Machine-learning estimates, not calculations

Q: What does ML-predicted r2SCAN+rVV10 give for tetragonal Ta4N5(100) on tetragonal NbAs(101)?
A: The work of separation is 2.26 J/m².

Q: What does ML-predicted r2SCAN+rVV10 give for the CoAl(110)/fluorite-type CaF2(111) interface (remark: this method failed a lab check: a work of adhesion's change between two substrates)?
A: The work of separation is 0.38 J/m².

Q: What does ML-predicted r2SCAN+rVV10 give for cubic CoGa(110) on tetragonal Zr3Te(110)?
A: The work of separation is 3.84 J/m².

Q: What does ML-predicted r2SCAN+rVV10 give for Pm-3m ScPt(111) on Pm-3n V3Sb(111)?
A: The work of separation is 3.5 J/m².

Q: What does ML-predicted r2SCAN+rVV10 give for monoclinic La2Si2O7(001) on tetragonal Si3Ge(210) [diamond structure (310)]?
A: The work of separation is 1.47 J/m².

Task: estimate the ML-predicted r2SCAN+rVV10 result for fcc Au(111) on WC-type MoP(0001).
Answer: work of separation 3.39 J/m²

Task: estimate the ML-predicted r2SCAN+rVV10 result for rhombohedral PdCoO2(01-12) on monoclinic Nb6C5(11-1).
Answer: work of separation 2.95 J/m²

Task: estimate the ML-predicted r2SCAN+rVV10 result for Fm-3m MgSe(100) on Fd-3m ZnGa2O4(100).
Answer: work of separation 1.22 J/m²

Task: estimate the ML-predicted r2SCAN+rVV10 result for tetragonal InGaP2(112) [zincblende (110)] on orthorhombic Ag2SO4(011).
Answer: work of separation 1.29 J/m²

Q: What does ML-predicted r2SCAN+rVV10 give for tetragonal Zr3Te(100) on orthorhombic ZnSb(100) (remark: this method failed a lab check: work of separation)?
A: The work of separation is 2.07 J/m².

Task: estimate the ML-predicted r2SCAN+rVV10 result for AlB2-type YSi2(10-10) on trigonal CaZn2As2(10-11) (remark: this method failed a lab check: work of separation).
Answer: work of separation 0.75 J/m²

Task: estimate the ML-predicted r2SCAN+rVV10 result for hexagonal Tb(0001) on zircon-type TbVO4(100) (remark: this method failed a lab check: work of separation).
Answer: work of separation 2.25 J/m²

Task: estimate the ML-predicted r2SCAN+rVV10 result for fcc Pt(111) on cubic YZn(111).
Answer: work of separation 4.33 J/m²

Task: estimate the ML-predicted r2SCAN+rVV10 result for zircon-type TbVO4(100) on half-Heusler YPtSb(110).
Answer: work of separation 1.47 J/m²

Task: estimate the ML-predicted r2SCAN+rVV10 result for cubic LaAlO3(110) on trigonal BaMg2As2(0001).
Answer: work of separation 1.18 J/m²

Q: What does ML-predicted r2SCAN+rVV10 give for rhombohedral AgScO2(0001) on tetragonal CaO2(001)?
A: The work of separation is 0.94 J/m².